Sc2VRh3 (Cmmm) by ML-DFT (r2SCAN) => ΔE_f -0.78 eV atom⁻¹
Pm-3m Ni3Si(111) on Fm-3m KBr(100), fit 2 by ML-r²SCAN+rVV10 with HSE06 band edges (remark: this method failed a lab check) => Schottky barrier to the conduction band 2.17 eV
ScPtAl (Pnma, #62) by ML-DFT (r2SCAN) => estimated VBM–CBM gap 0.00 eV
Sr9Bi2O12(112) slab (C2/m, #12) by ML-DFT (r2SCAN) => E_surf 0.57 J/m^2